Surrogate-model predictions

Formula; Method; Remark; Work of separation [J/m²]
Cr(110) on SiC(11−20) (4H structure); ML-predicted r2SCAN+rVV10; this method failed its lab check; 3.8